Values estimated by a neural network for materials that may not exist (not simulated directly).

crystal & symmetry & case & functional & remark & result \\
\hline
trigonal SrMg$_{2}$As$_{2}$ & P$\bar{3}$m1 & Zr replacing Mg ($\mathrm{Zr_{Mg}}$) & ML-DFT-HSE06 & further charges may be stable & charge-state transition level (0/−) referenced to the VBM 2.0 eV \\
In (101) on a pseudobrookite-type Ta$_{3}$N$_{5}$ (110) substrate & - & - & ML-r2SCAN+rVV10 with HSE06 band edges & - & φ$_{Bn}$ 0.2 eV \\
NbPt on amorphous HfO2 & - & - & ML-DFT-r2SCAN & a learned potential made the glass; this method failed a lab check & EWF 4.0 eV \\
monoclinic Mg$_{4}$BaNb$_{5}$O$_{15}$(010) slab & C2/m & - & ML-DFT-r2SCAN & - & E$_{vac}$ − E$_{F}$ 2.8 eV \\
orthorhombic RbCsS & Pnma & - & ML-DFT-r2SCAN & - & average lattice thermal conductivity κ$_{L}$ at 300 K without isotope scattering (Boltzmann transport equation, r2SCAN) 0.6 W m⁻¹ K⁻¹ \\
SrTb2Fe2O7 & P42/mnm & - & ML-r2SCAN+U & without LO-TO splitting & top zone-centre optical mode 721 cm-1 \\
orthorhombic Hg$_{5}$Ga$_{6}$O$_{14}$(132) slab & Cmc2$_{1}$ & - & ML-DFT-r2SCAN & - & valence band maximum below the vacuum level 6.5 eV \\
tetragonal Sc$_{4}$ZrAu$_{5}$ & P4/mmm & - & ML-DFT-r2SCAN & - & formation energy per atom -0.8 eV atom⁻¹ \\
orthorhombic LaTaN$_{2}$ & Pnma & neutral N vacancy ($\mathrm{V_{N}}$), nitrogen-rich environment & ML-DFT-r2SCAN & - & formation enthalpy 3.4 eV \\
tetragonal K$_{2}$ZnCl$_{4}$ (dipotassium tetrachlorozincate) & P4/mmm & - & ML-r2SCAN+rVV10 & - & effective mass (holes) 2.3 mₑ \\
amorphous Si59Sc41 oxide & - & - & ML-DFT-HSE06 & a learned potential made the glass & predicted gap with tail states 5.6 eV \\
Pd (111) on a zircon-type YVO$_{4}$ (110) substrate & - & - & ML-r2SCAN+rVV10 & this method failed a lab check & W$_{sep}$ 0.9 J/m2 \\
Sr21Zr6W4O45 & P3m1 & at 300 K & ML-DFT-r2SCAN & - & isotope-pure lattice thermal conductivity (LTC) 1.9 W m⁻¹ K⁻¹ \\
Se$_{59}$Si$_{12}$Ta$_{29}$ glass & - & - & ML-r2SCAN+rVV10 & a learned potential made the glass & modulus of elasticity 41 GPa \\
orthorhombic Mg$_{2}$GeO$_{4}$ (magnesium orthogermanate) & Pnma & interstitial H ($\mathrm{H_{i}}$), in the growth limit that most favours this defect & ML-r2SCAN with HSE06 band edges & further charges may be stable & defect formation energy E^f for a mid-gap Fermi level 0.7 eV \\
In$_{5}$Sb$_{44}$Te$_{51}$ glass & - & - & ML-r2SCAN with HSE06's shift & a learned potential made the glass; this method failed a lab check & predicted optical band gap E$_{g}$ from the Tauc plot 0.5 eV \\